PdCu2Zn2 (Immm) by ML-r2SCAN -> plasma frequency 7.55 eV
CrCoNi14 (Amm2) by ML-r2SCAN -> plasma frequency 4.12 eV
LaGa3Sn3 (R-3) by ML-r2SCAN -> plasma frequency 3.29 eV
Hf8Ta5Fe5W12 (P4/mmm) by ML-r2SCAN -> plasma frequency 3.62 eV
Sc4NiZn (I422) by ML-r2SCAN -> plasma frequency 2.29 eV
Sc3Cu2 (P4/mbm) by ML-r2SCAN -> plasma frequency 2.53 eV
SrSi2AuAl (I4mm) by ML-r2SCAN -> plasma frequency 5.08 eV
TiZn2 (Fd-3m) by ML-r2SCAN -> plasma frequency 3.92 eV
V7Mo5 (C2/m) by ML-r2SCAN -> plasma frequency 5.89 eV
Ti3FeAl3Ge2 (P-62m) by ML-r2SCAN -> plasma frequency 2.01 eV
Ti8NiSb2 (P2/m) by ML-r2SCAN -> plasma frequency 1.57 eV
Ti2GeC (P63/mmc) by ML-r2SCAN -> plasma frequency 4.75 eV
ZrPt2Al4 (I4cm) by ML-r2SCAN -> plasma frequency 3.65 eV
OsFe6Ir2 (C2/m) by ML-r2SCAN -> plasma frequency 3.66 eV
ZrTeSe (P3m1) by ML-r2SCAN -> plasma frequency 0.68 eV
In3TePb8 (R-3m) by ML-r2SCAN -> plasma frequency 5.41 eV